# Machine-learning estimates for materials that may not exist

Calculations on the InAs–ZnS$_{0.6875}$Se$_{0.25}$Te$_{0.0625}$ heterointerface (substrate: AlSb(001)) with ML-HSE06+SOC (remark: this method failed a lab check) yield an electron barrier from the first layer into the second of 0.62 eV. Calculations on the Al$_{0.3125}$Ga$_{0.6875}$As–GaP heterointerface (substrate: In$_{0.5}$Al$_{0.5}$As$_{0.3125}$P$_{0.6875}$(110)) with ML-HSE06+SOC (remark: this method failed a lab check) yield an electron barrier from the first layer into the second of -0.12 eV. Calculations on Hg0.3125Mg0.6875S0.625Te0.375/In0.0625Al0.3125Ga0.625Sb on Al0.0625Ga0.9375Sb(001) with ML-HSE06+SOC (remark: this method failed a lab check) yield an electron barrier from the first layer into the second of 0.56 eV. Calculations on the Zn$_{0.8125}$Mg$_{0.1875}$S$_{0.0625}$Se$_{0.9375}$–Hg$_{0.125}$Cd$_{0.125}$Mg$_{0.75}$S$_{0.6875}$Se$_{0.3125}$ heterointerface (substrate: In$_{0.625}$Ga$_{0.375}$P(001)) with ML-HSE06+SOC (remark: this method failed a lab check) yield an electron barrier from the first layer into the second of -0.25 eV. Calculations on GaAs/InAs0.125P0.875 on GaSb(001) with ML-HSE06+SOC (remark: this method failed a lab check) yield an electron barrier from the first layer into the second of 0.22 eV. Calculations on GaAs0.375Sb0.625/In0.75Al0.25P on GaAs(001) with ML-HSE06+SOC (remark: this method failed a lab check) yield an electron barrier from the first layer into the second of 0.02 eV. Calculations on the GaAs$_{0.125}$Sb$_{0.875}$–In$_{0.375}$Al$_{0.3125}$Ga$_{0.3125}$As$_{0.875}$Sb$_{0.125}$ heterointerface (substrate: InAs(110)) with ML-HSE06+SOC (remark: this method failed a lab check) yield an electron barrier from the first layer into the second of -0.49 eV. With ML-HSE06+SOC, we obtain for the Zn$_{0.5625}$Mg$_{0.4375}$Se–In$_{0.125}$Al$_{0.875}$P$_{0.6875}$Sb$_{0.3125}$ heterointerface (substrate: ZnSe(001)) (remark: this method failed a lab check) an electron barrier from the first layer into the second of -0.09 eV. Calculations on the Al$_{0.75}$Ga$_{0.25}$As$_{0.25}$Sb$_{0.75}$–InAs$_{0.5}$Sb$_{0.5}$ heterointerface (substrate: In$_{0.625}$Ga$_{0.375}$As$_{0.5625}$Sb$_{0.4375}$(001)) with ML-HSE06+SOC (remark: this method failed a lab check) yield an electron barrier from the first layer into the second of -0.97 eV. Calculations on the MgS$_{0.875}$Se$_{0.125}$–Si heterointerface (substrate: GaAs$_{0.6875}$P$_{0.3125}$(001)) with ML-HSE06+SOC (remark: this method failed a lab check) yield an electron barrier from the first layer into the second of -0.76 eV. Calculations on In0.9375Ga0.0625As0.1875P0.8125/In0.875Ga0.125As on InAs(001) with ML-HSE06+SOC (remark: this method failed a lab check) yield an electron barrier from the first layer into the second of -0.37 eV. Calculations on the In$_{0.5}$Ga$_{0.5}$As$_{0.9375}$Sb$_{0.0625}$–Al$_{0.5625}$Ga$_{0.4375}$P heterointerface (substrate: GaAs(001)) with ML-HSE06+SOC (remark: this method failed a lab check) yield an electron barrier from the first layer into the second of 0.27 eV. With ML-HSE06+SOC, we obtain for Hg0.25Mg0.75S0.75Se0.25/In0.125Ga0.875As0.1875P0.8125 on GaAs(001) (remark: this method failed a lab check) an electron barrier from the first layer into the second of 0.46 eV. Calculations on the In$_{0.125}$Al$_{0.875}$As–Si$_{0.21875}$Ge$_{0.75}$Sn$_{0.03125}$ heterointerface (substrate: Si$_{0.75}$Ge$_{0.25}$(001)) with ML-HSE06+SOC (remark: this method failed a lab check) yield an electron barrier from the first layer into the second of 0.11 eV. Calculations on the In$_{0.1875}$Ga$_{0.8125}$As$_{0.625}$P$_{0.375}$–In$_{0.125}$Ga$_{0.875}$As$_{0.125}$Sb$_{0.875}$ heterointerface (substrate: InP(001)) with ML-HSE06+SOC (remark: this method failed a lab check) yield an electron barrier from the first layer into the second of 0.40 eV. With ML-HSE06+SOC, we obtain for In0.625Al0.375As0.375P0.625/In0.875Ga0.125P on GaAs(001) (remark: this method failed a lab check) an electron barrier from the first layer into the second of -0.33 eV.